Machine-learning estimates, not calculations

According to estimated r²SCAN+rVV10, Pbcn W2C(101) on P4/mmm MnPd(110) has a work of separation of 3.6 J/m².
According to estimated r²SCAN+rVV10, Pd(001) on a Mg-terminated MgB2(0001) (aluminium diboride structure) substrate (remark: this method has passed no lab check, and failed one on pairs that react) has a work of separation of 4.3 J/m².
According to estimated r²SCAN+rVV10, the orthorhombic Ag3Sn(100)/trigonal La2O2S(0001) interface (remark: this method failed a lab check: work of separation) has a work of separation of 0.6 J/m².
According to estimated r²SCAN+rVV10, the CsCl-type NdCd(110)/cubic BAs(110) interface (remark: this method failed a lab check: work of separation) has a work of separation of 2 J/m².